Q: What does ML-r2SCAN+rVV10 give for AgOsO3 (space group R-3c)?
A: The estimated electronic band gap is 0.20 eV.

Q: What does ML-r2SCANh give for ZrZn7Sn8SbAs17Au (space group I-4)?
A: The estimated electronic band gap is 0.00 eV.

Task: estimate the ML-DFT-r2SCAN result for intermetallic MgHf4Zn5 (space group P2/m, no. 10).
Answer: estimated electronic band gap 0.00 eV

Task: estimate the ML-DFT-r2SCAN result for intermetallic Cr3MnAl4 (space group P4/mmm, no. 123).
Answer: estimated electronic band gap 0.00 eV

Task: estimate the ML-r2SCAN+rVV10 result for copper tungsten selenide (Cu3WSe5) (space group P-1, no. 2).
Answer: estimated electronic band gap 0.00 eV

Q: What does ML-DFT-r2SCAN give for calcium thorium gallium selenide (CaThGa6Se4) (space group P-1, no. 2)?
A: The estimated electronic band gap is 0.00 eV.

Task: estimate the ML-r2SCAN+rVV10 result for Si6H12IrV2O8 (space group Fdd2, no. 43).
Answer: estimated electronic band gap 1.40 eV

Task: estimate the ML-r2SCAN+rVV10 result for K6NaLi4Pa3Te12 (space group C2/m).
Answer: estimated electronic band gap 0.80 eV

Q: What does ML-DFT-r2SCAN give for intermetallic CeNi4Sn6 (space group Cmmm, no. 65)?
A: The estimated electronic band gap is 0.00 eV.

Q: What does ML-DFT-r2SCAN give for Ge11As33IrRh3 (space group P4/nmm)?
A: The estimated electronic band gap is 0.00 eV.

Q: What does ML-DFT-r2SCAN give for AgFe3Ga2U3B15 (space group P3m1, no. 156)?
A: The estimated electronic band gap is 0.00 eV.

Task: estimate the ML-DFT-r2SCAN result for zirconium copper germanide (Zr2CuGe) (space group P21/m, no. 11).
Answer: estimated electronic band gap 0.00 eV